A fitted model's guesses for real and hypothetical materials (not calculations)

At the ML-DFT-PBEsol level, Hf2FPt3Zn3 (space group Cmcm) shows a shear elastic modulus of 50 GPa.

At the ML-r2SCAN+rVV10 level, P-3m1 CaMg2Bi2(0001) on Pbam Ru5Si3(010) (remark: this method failed a lab check) shows an ideal work of separation of 2.1 J m⁻².

At the ML-DFT-r2SCAN level, Si3Pt on amorphous HfSiO4, interfacial oxygen 7 nm⁻² (remark: a learned potential made the glass) shows a work of adhesion W_ad for rigid separation of 1.8 J m⁻².

According to ML-r2SCAN+rVV10, monolayer MoSe2 on 1T-TaS2 has a work of adhesion W_adh for rigid separation of 0.3 J m⁻².

At the ML-r2SCAN+rVV10 level, bilayer BiAgP2Se6 (remark: this method failed a lab check) shows a W_sep of 0.26 J m⁻².

According to ML-DD-RSH-CAM, a S-on-Mg antisite defect in MgPb3S4 (space group P4/mmm) (remark: further charges may be stable) has a (+1/0) donor level above the valence band of 0.0 eV.

At the ML-DFT-r2SCAN level, AgCu4Tl10HfSr6 (space group Cm) shows a plasma energy of 2.7 eV.

According to ML-r2SCAN on a learned potential's paths, O vacancy (V(O)) diffusion in 6H-Ta2Ba4O9 (space group P6_3/m) (ion charge: 2, path: the easiest) has an activation barrier for hopping of 0.7 eV.